Machine-learning estimates, not calculations

zinc blende GaAs (space group F4̄3m), complex of a magnesium atom occupying a gallium lattice site and a molybdenum atom occupying a gallium lattice site / ML-estimated HSE06 (remark: shallow levels aren't counted) / (-1/0) acceptor level above the valence band 1.01 eV